formula & symmetry & system & functional & remark & result \\
\hline
melt-quenched amorphous S-Se-As-Sb (21 at.% Se, 16 at.% As and 4 at.% Sb, balance S) & - & - & ML-r²SCAN+rVV10 & a learned potential made the glass & formation energy 0.03 eV/atom \\
BeCa$_{2}$SrSeS$_{5}$ & I$\bar{4}$ & - & ML-r²SCAN & without LO-TO splitting & highest zone-center phonon 557 cm-1 \\
Sc2SnC2 & I4/mmm & (105) surface & ML-GGA-PBEsol & - & work function 3.85 eV \\
Mg$_{16}$PtHf$_{2}$ & R3m & - & ML-r²SCAN & - & plasma frequency 2.93 eV \\